ML-r²SCAN gives Sr15La5Sc3PdAu3 (space group C222) a width of hyperbolic range of 0.000 eV.